About these data: all values are estimated by a machine-learned model of the named method and are neither calculated nor measured. Some random noise has been added.

According to ML-r2SCAN, the segregation energy (negative when the best interface site is more stable than a site inside the semiconductor) for Cl at an interstitial site at the plane of contact between Cr3Si and Si(001) (remark: an idealized interface) equals -2.08 eV.
System: substitutional Se on the Ge site placed at the Gd5Si3-on-Ge(111) interface (remark: an idealized interface); functional: ML-r2SCAN; best-site segregation energy (interface minus semiconductor interior): about -4.18 eV.
Based on ML-r2SCAN, the bulk-to-interface transfer energy (dopant energy at the best interface site minus that in the semiconductor) for the Cl_i defect located at the Si(001)/amorphous HfTiO4 boundary (remark: an idealized interface; a learned potential made the glass) is estimated at -2.5 eV.
ML-r2SCAN puts the segregation energy per atom (most stable interface position minus a position inside the semiconductor) for the Ni_i defect at the boundary between Si(110) and a film of WGe2 (remark: an idealized interface) at about -1.5 eV.
In the case of substitutional B on the Si site at the interface of SiGe(001) with an overlayer of amorphous Ti0.8B0.2O1.63N0.18 (remark: an idealized interface; a learned potential made the glass), the segregation energy (best interface site versus semiconductor bulk, negative values favour pile-up) from ML-r2SCAN is about 0.1 eV.
Density functional theory with ML-r2SCAN puts the bulk-to-interface segregation energy for the TiOs/Si(111) interface with the Be_Si substitutional defect (remark: an idealized interface) at -1.93 eV.
The ML-r2SCAN best-site segregation energy for Bi on the Ge sublattice at the interface of Ge(001) with an overlayer of NiSi2 (fluorite type) (remark: an idealized interface) is -1.21 eV.
Estimated segregation energy (final minus initial energy as the dopant leaves the semiconductor interior for the best interface site) for the Co_i defect at the interface of Si(110) with an overlayer of La (remark: an idealized interface) (ML-r2SCAN): about -2.1 eV.
The segregation energy (negative when the best interface site is more stable than a site inside the semiconductor) obtained with ML-r2SCAN for the S_Ge substitutional defect at the interface that Ge(001) forms with Er3Si5 (remark: an idealized interface) is -4.0 eV.
Evaluating the interface segregation energy (lowest-energy interface site minus semiconductor bulk site) for a single Te atom replacing Ge at the buried interface of Ir-covered Ge(001) (remark: an idealized interface) with ML-r2SCAN gives -2.1 eV.
Result for the Nb_i defect at the junction of TiIr and Si(110) (remark: an idealized interface), ML-r2SCAN level, best-site segregation energy: about -1.6 eV.
For one W atom in an interstitial position at the interface between Hf5Ge3 (Mn5Si3 type) and SiGe(001) (remark: an idealized interface), ML-r2SCAN gives the segregation energy (final minus initial energy as the dopant leaves the semiconductor interior for the best interface site) as about -2.6 eV.
